ML-r2SCAN with HSE06 band edges predicts that Ni_Sc in Sc₃YO₆ in P2₁/m, No. 11 (remark: further charges may be stable) has a transition level above valence band (0/-1) of 1.51 eV.
ML-r2SCAN with hybrid band edges gives a-Ta₀.₈In₀.₂O₂.₃/4H-SiC (remark: a learned potential made the glass; this method failed a lab check) an electron barrier of 0.19 eV.
ML-DFT-r2SCAN gives Zr₄MnS₈ in F4̄3m, No. 216 a resistivity at 300 K of 93 μΩ cm.
ML-r2SCAN with HSE06 band edges gives Sb on Te's site in In10Te4Se13 in Cm (in the growth that favours it most) (remark: further charges may be stable) a formation energy with Fermi level in mid gap of 0.84 eV.